In place of calculations or measurements, all entries below give a machine-learned model's estimate of what the named method would yield. Some random noise has been added.

The surrogate HSE06 result for the defect-pair binding energy (all species neutral, positive for attraction) of the 1NN complex of one Se atom in place of a host Ge atom with the Bi_Ge substitutional defect in SiGe is 0.34 eV.
If you need the relaxed work of separation (impurity left on the energetically preferred surface) for Os(0001) on NiGe(111) (MnP structure) with Cl at 3.3 atoms per nm² between them (remark: not checked against measurements), surrogate r2SCAN gives 0.7 J/m2.
Entry for the 1NN complex of the O-on-P substitution with the Pt_i defect in InP (remark: all defects neutral): surrogate HSE06 pairwise binding energy = 0.92 eV.
For reference, the surrogate HSE06 interstitial binding energy (relative to the existing neutral cluster and a distant neutral interstitial, positive if bound) for the Cu_i defect bound to the AsV complex in Ge (Fd-3m) is 3.6 eV.
The entry for Bi at a site normally held by Si with a single Hf interstitial as its nearest neighbour in silicon (remark: all defects neutral) records the surrogate HSE06 binding energy as 0.4 eV.
